{"formula": "LiIr2Sn2Ge2", "sg": "P4mm", "xc": "ML-DFT (r2SCAN)", "interband imaginary permittivity ε″ at 3 eV": 14.2}
{"formula": "Zn3Ga2S2", "sg": "R-3m", "xc": "ML-DFT (r2SCAN)", "interband imaginary permittivity ε″ at 3 eV": 13.9}
{"formula": "Zn15Cr10In4Sn6", "sg": "C2/m", "xc": "ML-DFT (r2SCAN)", "interband imaginary permittivity ε″ at 3 eV": 17.6}
{"formula": "Ba6RhBi2", "sg": "P-62m", "xc": "ML-DFT (r2SCAN)", "interband imaginary permittivity ε″ at 3 eV": 10.9}